Machine-learning estimates, not calculations

## quartz-type GeO2, Zr occupying one Ge site immediately neighbouring substitutional Sr on the Ge site
ML-estimated HSE06 results
binding energy evaluated at the host's own trapped hole's level: 0.49 eV

## wurtzite BeO (P63mc), C on Be's site next to C on Be's site
ML-HSE06 results
binding energy evaluated at mid-gap: 1.34 eV

## InGaZnO4 (P2/m), Sc on In's site next to interstitial Li, an ordered alloy
ML-predicted HSE06 results
binding energy in the neutral charge state: 0.07 eV

## wurtzite GaN, complex of substitutional Zr on the Ga sublattice and a Ni interstitial
ML-estimated HSE06 results
pair binding energy at total charge +2: -0.44 eV

## 2H-WSe2 (P63/mmc), Re on the W sublattice directly beside a single Lu atom replacing W
estimated HSE06 results
binding energy of the neutral pair: 1.37 eV

## tetragonal SrTiO3, Br_O-F_i complex
ML-predicted HSE06 results
stabilization energy of the pair in Br_O(+3) + F_i(0) → Br_O–F_i(+3): 0.68 eV

## 4H-SiC, Te_C-O_i pair
ML-estimated HSE06 results
binding energy with the Fermi level at mid-gap: 0.45 eV

## rhombohedral LaAlO3, N in place of one O atom beside C in place of one La atom
ML-HSE06 results
binding energy (positive if they attract) (C_La(+1) + N_O(-1) → C_La–N_O(0)): 1.47 eV

## bulk 2H-WS2, complex of Ti on the W sublattice and C at an interstitial site at nearest-neighbour separation
ML-predicted HSE06 results
binding energy for E_F pinned at the valence band's top: 1.78 eV

## diamond, Mo at a C site beside a Ge_C substitution
ML-predicted HSE06 results
reaction energy gain for Ge_C(0) + Mo_C(+2) → Ge_C–Mo_C(+2): -0.79 eV

## zinc-blende InP (F-43m), complex of a Be atom occupying an In site and a Sr_In substitution
surrogate HSE06 results
neutral complex dissociation energy: 0.83 eV

## ZB GaAs, Ge on Ga's site next to Li on Ga's site
surrogate HSE06 results
binding energy (positive if they attract) (Ge_Ga(+1) + Li_Ga(-1) → Ge_Ga–Li_Ga(0)): 0.38 eV

## beta-Si3N4, Na on Si's site next to Na on Si's site
ML-estimated HSE06 results
binding energy (Fermi level at the valence band's top): 1.96 eV

## HfZrO4 (Pc), complex of Hf at an O site and the O vacancy, an ordered alloy
estimated HSE06 results
binding energy of the complex formed via Hf_O(+1) + v_O(+2) → Hf_O–v_O(+3): 1.15 eV

## monoclinic ZrO2 (P21/c), Cr_i defect immediately neighbouring a single Cl atom replacing O
estimated HSE06 results
binding energy for Cl_O(+3) + Cr_i(+3) → Cl_O–Cr_i(+6): -1.31 eV

## zinc-blende GaP (F-43m), Li_Ga-Ti_Ga complex
surrogate HSE06 results
charge-conserving binding energy for Li_Ga(-2) + Ti_Ga(0) → Li_Ga–Ti_Ga(-2): 0.13 eV